Surrogate-model predictions for materials that may not exist (not simulated directly):

1. PtNi3Co (#11): ML-DFT (r2SCAN) ρ0λ product 9 ×10⁻¹⁶ Ω m²
2. GaNbSc2Sb2O12 (#8): ML-DFT (r2SCAN) zero-point energy 73 meV atom⁻¹
3. W7NiFe3 (#2): ML-DFT (r2SCAN) (remark: probably metallic, and in good metals electrons carry most of the heat) κph,min 1.0 W m⁻¹ K⁻¹
4. Th2PS (#59): ML-r²SCAN+rVV10 volume per atom 24 A^3/atom